Properties predicted by machine learning for possibly hypothetical materials.

[ML-r2SCAN+rVV10 with HSE06 band edges] Pnma GeS(001) on P4/nmm BiOCl(001): barrier height for holes going from GeS to BiOCl = 2.97 eV
[ML-r2SCAN+rVV10 with HSE06 band edges] Fdd2 Ag2O3(010) on Fm-3m NaBr(110): barrier height for holes going from Ag₂O₃ to NaBr = 0.20 eV
[ML-r2SCAN+rVV10 with HSE06 band edges] YCuS₂(100)/KSmS₂(101̄4) interface, lattice match 2 (remark: 4f levels left out): barrier height for holes going from YCuS₂ to KSmS₂ = 0.31 eV
[ML-r2SCAN+rVV10 with HSE06 band edges] LiCl(100)/tetragonal ZrO₂(100) interface, lattice match 2: barrier height for holes going from LiCl to ZrO₂ = -0.13 eV